Os(0001) on NaCl(110) (rock salt structure) was studied in ML-r2SCAN+rVV10 with HSE06 band edges, where its φ$_{Bn}$ equals 2.8 eV.
Within ML-r2SCAN+rVV10 with HSE06 band edges, the Tl(0001)–La-terminated La$_{2}$SiO$_{5}$(010) interface is found to have a φ$_{Bn}$ of 2.2 eV.
the Bi(0001)–BaO-terminated BaZrO$_{3}$(001) interface was studied in ML-r2SCAN+rVV10 with HSE06 band edges, where its φ$_{Bn}$ equals 2.8 eV.
Within ML-r2SCAN+rVV10 with HSE06 band edges, Tl(0001) on YOF(0001) (rhombohedral oxyfluoride structure) is found to have a φ$_{Bn}$ of 2.4 eV.
Within ML-r2SCAN+rVV10 with HSE06 band edges, the Sb(0001)–polar orthorhombic hafnia-structured ZrO$_{2}$(210) interface is found to have a φ$_{Bn}$ of 2.5 eV.
the Al(001)–CaMoO$_{4}$(112) interface was studied in ML-r2SCAN+rVV10 with HSE06 band edges, where its φ$_{Bn}$ equals 0.5 eV.
the Rh(001)–Li-terminated LiAlO$_{2}$(101) interface was studied in ML-r2SCAN+rVV10 with HSE06 band edges, where its φ$_{Bn}$ equals 2.8 eV.
Within ML-r2SCAN+rVV10 with HSE06 band edges, Tl(0001) on TiO2-ended SrTiO3(001) (cubic perovskite structure) is found to have a φ$_{Bn}$ of 0.2 eV.
AgMg(110) on Sr-ended SrHfO3(010) (orthorhombic perovskite structure) was studied in ML-r2SCAN+rVV10 with HSE06 band edges, where its φ$_{Bn}$ equals 2.2 eV.
Within ML-r2SCAN+rVV10 with HSE06 band edges, the Cu(111)–HfGeO$_{4}$(112) interface is found to have a φ$_{Bn}$ of 3.0 eV.
Within ML-r2SCAN+rVV10 with HSE06 band edges, the Sb(0001)–ZrSiO$_{4}$(100) interface is found to have a φ$_{Bn}$ of 2.0 eV.
the Ba(110)–HfGeO$_{4}$(001) interface was studied in ML-r2SCAN+rVV10 with HSE06 band edges, where its φ$_{Bn}$ equals 1.3 eV.
Within ML-r2SCAN+rVV10 with HSE06 band edges, the CuPd(110)–MgTiO$_{3}$(0001) interface is found to have a φ$_{Bn}$ of 2.4 eV.
Within ML-r2SCAN+rVV10 with HSE06 band edges, the V(110)–Y$_{2}$Si$_{2}$O$_{7}$(110) interface is found to have a φ$_{Bn}$ of 1.7 eV.
the Pb(111)–LiCl(110) interface was studied in ML-r2SCAN+rVV10 with HSE06 band edges, where its φ$_{Bn}$ equals 3.8 eV.
Ni(001) on BaO(001) (rock salt structure) was studied in ML-r2SCAN+rVV10 with HSE06 band edges, where its φ$_{Bn}$ equals 1.1 eV.